Crystal, Space group, Case, Functional, Remark, Ionisation energy [eV]
InAl3Sb4, P-43m, "(100) surface, from the bulk band edges", ML-r2SCAN+rVV10, -, 5.0
Ba₂Sb₃O₁₀ (1 0 0) surface, C2/m, from the bulk band edges, ML-r2SCAN+U, -, 5.8
Rb2ReO3Cl3, Pnma, "(101) surface, from the bulk band edges", ML-r2SCAN+rVV10, -, 6.8
RbTaP₂S₇ (1 0 0) surface, C2, from the bulk band edges, ML-DFT-r2SCAN, -, 5.5
cadmium silicon arsenide (1 0 1) surface, I4̄2d, from the bulk band edges, ML-DFT-r2SCAN, -, 4.7
BiAsO₃ (1 0 0) surface, Pna2₁, from the bulk band edges, ML-DFT-HSE06, -, 6.2
GeSiB₅ (0 0 1) surface, C2/m, from the bulk band edges, ML-DFT-r2SCAN, -, 5.6
La2Be2O5, C2/c, "(010) surface, from the bulk band edges", ML-DFT-r2SCAN, -, 5.3
Si(BO₃)F (0001) surface, R3, from the bulk band edges, ML-DFT-HSE06, -, 10.8
gallium zirconium oxide Ga₂ZrO₅, Cmcm, "(0 1 0) slab, from the bulk band edges", ML-DFT-r2SCAN, -, 8.0
Nb₂Ir₂InBi intermetallic, I4̄2d, "(1 0 1) slab, from the bulk band edges", ML-DFT-HSE06, -, 4.4
Sm(SeO₃)I (0 0 1) surface, Pnma, from the bulk band edges, ML-DFT-HSE06, 4f levels left out, 7.5
ZnSeO3, Pnma, "(101) surface, from the bulk band edges", ML-DFT-HSE06, -, 7.4
Sr₂ZnB₆O₁₂ (1̄ 1 3) surface, P1̄, from the bulk band edges, ML-DFT-r2SCAN, -, 7.0
VB₂O₇ (1 0 0) surface, P2₁, from the bulk band edges, ML-r2SCAN+U, -, 8.1
Al₄C₂SeS (0 0 1) surface, P2₁, from the bulk band edges, ML-DFT-r2SCAN, -, 6.1